Approximate values: calculated results with some random noise added.

The entry for an Al–Al defect pair (Al$_\text{Si}$–Al$_\text{Si}$) in α-quartz SiO$_2$ records the approximate HSE06 hybrid DFT charge-state transition level (+1/0) referenced to the VBM as -0.5 eV.
We report the approximate r2SCAN meta-GGA charge-state transition level (0/-2) referenced to the VBM for a N–N defect pair (N$_\text{S}$–N$_\text{S}$) in molybdenite (MoS$_2$) (P6$_3$/mmc, No. 194) (remark: N_S–N_S(-2) has its parts in two layers) as about 0.26 eV.
Within approximate PBE0, the charge-state transition level (-1/-2) referenced to the VBM for a C–F defect pair (C$_\text{O}$–F$_\text{O}$) in monoclinic HfO$_2$ (remark: at or just beyond a band edge in HSE06) comes to about 6.22 eV.
At the approximate PBE0 level, the charge-state transition level (0/-1) referenced to the VBM for La on Ca's site next to a vacancy of Ca in CaF2 (Fm-3m) is 2.14 eV.
Property: charge-state transition level (+2/+1) referenced to the VBM; system: a Ca–Ge defect pair (Ca$_\text{Al}$–Ge$_\text{Al}$) in corundum (Al$_2$O$_3$); approximate r2SCAN meta-GGA value: -0.39 eV.
According to approximate HSE06 hybrid DFT, the charge-state transition level (0/-1) referenced to the VBM for a Ca–F defect pair (Ca$_\text{Ga}$–F$_\text{i}$) in hexagonal GaN (remark: Ca_Ga–F_i(0) can rearrange into a lower defect; Ca_Ga–F_i can rearrange into a lower defect) equals 0.7 eV.
In approximate r2SCAN meta-GGA, the charge-state transition level (-1/-2) referenced to the VBM associated with a C–vacancy defect pair (C$_\text{Si}$–V$_\text{O}$) in alpha-quartz SiO$_2$ is about 6.85 eV.
